Properties predicted by machine learning for possibly hypothetical materials

formula, theory, remark, interfacial work of separation [J m-2]
P4/mmm TaRu(101) on P21 HfZrO4(10-2) [ferroelectric hafnia (210)], ML-r2SCAN+rVV10, this method failed a lab check, 2.2
PtGeSe(010) (Pca21)/SrZrO3(010) (Pnma), ML-r2SCAN+rVV10, this method failed a lab check, 0.6
SrTiN2(001) (P4/nmm)/AlInP2(100) (P-4m2) [zincblende (110)], ML-r2SCAN+rVV10, this method failed a lab check, 0.7
Mg(0001) (P63/mmc)/GdVO4(110) (I41/amd), ML-r2SCAN+rVV10, this method failed a lab check, 1.0
P63/mcm Zr5Ge3(10-10) on Pm-3m CsAu(110), ML-r2SCAN+rVV10, this method failed a lab check, 1.5
TiO2(112) (I41/amd)/K2S3(010) (Cmc21), ML-r2SCAN+rVV10, this method failed a lab check, 0.6
NbIr3(100) (Pm-3m)/WC(10-11) (P-6m2), ML-r2SCAN+rVV10, this method failed a lab check, 5.8
YPt2(110) (Fd-3m)/CsCuO(110) (Cmcm), ML-r2SCAN+rVV10, this method failed a lab check, 1.1
Fm-3m ScAs(100) on P63/mmc AgAlO2(11-20), ML-r2SCAN+rVV10, this method failed a lab check, 1.3
La2O2Se(01-11) (P-3m1)/AlN(11-20) (P63mc), ML-r2SCAN+rVV10, this method failed a lab check, 1.4
LiTa3O8(110) (C2/c)/Al2O3(01-12) (R-3c), ML-r2SCAN+rVV10, this method failed a lab check, 1.6
"AlGaN2(010) (Pmc21) [wurtzite (10-10)]/AlAsO4(01-12) (P3121), coincidence cell 2", ML-r2SCAN+rVV10, this method failed a lab check, 1.9
BeSe(110) (F-43m)/NiSi(001) (Pnma), ML-r2SCAN+rVV10, this method failed a lab check, 1.0
YH2(111) (Fm-3m)/Ba3As2O8(01-12) (R-3m), ML-r2SCAN+rVV10, this method failed a lab check, 0.7
Th2N2Te(103) (I4/mmm)/Ge(100) (Fd-3m), ML-r2SCAN+rVV10, this method failed a lab check, 1.2
"Pt(100) (Fm-3m)/InGaP2(100) (P-4m2) [zincblende (110)], coincidence cell 2", ML-r2SCAN+rVV10, this method failed a lab check, 3.4
"Ag(110) (Fm-3m)/ZnSiAs2(110) (I-42d), coincidence cell 2", ML-r2SCAN+rVV10, this method failed a lab check, 1.2
HfSe2(0001) (P-3m1)/Cu2CdGeS4(010) (Pmn21), ML-r2SCAN+rVV10, this method failed a lab check, 0.3
Im-3m Mo(110) on Pa-3 CuS2(100), ML-r2SCAN+rVV10, this method failed a lab check, 3.6
Pt2B(0001) (P63/mmc)/MoP(10-11) (P-6m2), ML-r2SCAN+rVV10, this method failed a lab check, 3.7
YRh2(100) (Fd-3m)/SiC2N4(100) (Pn-3m), ML-r2SCAN+rVV10, this method failed a lab check, 2.1
ScAl3(111) (Pm-3m)/AgYTe2(101) (P-421m), ML-r2SCAN+rVV10, this method failed a lab check, 1.0
"Pt2B(0001) (P63/mmc)/NiMnSb(111) (F-43m), coincidence cell 2", ML-r2SCAN+rVV10, this method failed a lab check, 3.4
SrHCl(001) (P4/nmm)/CsAuCl3(112) (I4/mmm), ML-r2SCAN+rVV10, this method failed a lab check, 0.2